Estimated by a model fitted to DFT

ML-estimated r2SCAN+rVV10 gives beryllium(101̄0) on a lanthanum bromide (112̄0) substrate (remark: this method failed a lab check: work of separation) a work of separation per unit area of 0.39 J m-2.
ML-estimated r2SCAN+rVV10 gives molybdenum phosphide (0001) on a krypton difluoride (101) substrate (remark: this method failed a lab check: work of separation) a work of separation per unit area of 5.1 J m-2.
ML-estimated r2SCAN+rVV10 predicts that pentatungsten trisilicide (110) on a Ca₄Bi₂O(001) substrate (remark: this method failed a lab check: work of separation) has a work of separation per unit area of 1.43 J m-2.
ML-estimated r2SCAN+rVV10 gives I4/mmm WSi2(101) on Pm-3m NdHg(110) a work of separation per unit area of 2.54 J m-2.
ML-estimated r2SCAN+rVV10 gives P4/mbm V3B2(100) on Fdd2 PdF4(010) (remark: this method failed a lab check: work of separation) a work of separation per unit area of 6.89 J m-2.
ML-estimated r2SCAN+rVV10 gives dititanium oxide (0001) on an aluminum diboride (101̄1) substrate a work of separation per unit area of 4.75 J m-2.
ML-estimated r2SCAN+rVV10 predicts that β-W(100) on a hafnium monosilicide (110) substrate has a work of separation per unit area of 4.87 J m-2.
ML-estimated r2SCAN+rVV10 predicts that Pm-3m YPt3(110) on Cmcm ScSi(010) has a work of separation per unit area of 4.8 J m-2.
ML-estimated r2SCAN+rVV10 predicts that I-42d CuInS2(101) on Pnnm RuSb2(010) has a work of separation per unit area of 0.82 J m-2.
ML-estimated r2SCAN+rVV10 gives Pm-3m NdCd(100) on Pm-3m NdHg(100) a work of separation per unit area of 3.19 J m-2.
ML-estimated r2SCAN+rVV10 predicts that dimolybdenum boride (101) on a SrZn₂P₂(0001) substrate (remark: this method failed a lab check: work of separation) has a work of separation per unit area of 2.75 J m-2.
ML-estimated r2SCAN+rVV10 predicts that Ni₃Sn₄(001) on a cadmium telluride (100) substrate (remark: this method failed a lab check: work of separation) has a work of separation per unit area of 0.65 J m-2.
ML-estimated r2SCAN+rVV10 predicts that niobium monoboride (001) on a magnesium orthosilicate (100) substrate (remark: this method failed a lab check: work of separation) has a work of separation per unit area of 1.55 J m-2.
ML-estimated r2SCAN+rVV10 predicts that P4/mmm TaRu(101) on Pnnm PtGe2(101) has a work of separation per unit area of 3.57 J m-2.
ML-estimated r2SCAN+rVV10 predicts that zirconium dodecaboride (110) on a hafnium disilicide (010) substrate has a work of separation per unit area of 3.97 J m-2.
ML-estimated r2SCAN+rVV10 predicts that Fm-3m Rh2P(111) on Fm-3m NaCl(110) (remark: this method failed a lab check: work of separation) has a work of separation per unit area of 0.56 J m-2.
ML-estimated r2SCAN+rVV10 gives zirconium carbide (100) on a tetragonal molybdenum dioxide (100) substrate a work of separation per unit area of 1.22 J m-2.
ML-estimated r2SCAN+rVV10 gives P-3m1 TiTe2(0001) on Pm-3m MgPd(111) a work of separation per unit area of 1.31 J m-2.
ML-estimated r2SCAN+rVV10 predicts that silver(111) on a tungsten diselenide (0001) substrate (remark: this method failed a lab check: work of separation) has a work of separation per unit area of 0.7 J m-2.
ML-estimated r2SCAN+rVV10 gives Fm-3m Li2O(111) on P-3m1 CaO2H2(0001) a work of separation per unit area of 0.64 J m-2.
ML-estimated r2SCAN+rVV10 gives Ni₃Sn₄(201̄) on an indium germanate (110) substrate (remark: this method failed a lab check: work of separation) a work of separation per unit area of 1.11 J m-2.
ML-estimated r2SCAN+rVV10 gives titanium diboride (101̄1) on a cubic cadmium sulfide (110) substrate (remark: this method failed a lab check: work of separation) a work of separation per unit area of 1.56 J m-2.
ML-estimated r2SCAN+rVV10 predicts that holmium monotelluride (100) on a barium nickelate (112̄0) substrate (remark: this method failed a lab check: work of separation) has a work of separation per unit area of 2.34 J m-2.
ML-estimated r2SCAN+rVV10 predicts that Ti₂GaN(0001) on a lithium telluride (111) substrate (remark: this method failed a lab check: work of separation) has a work of separation per unit area of 1.23 J m-2.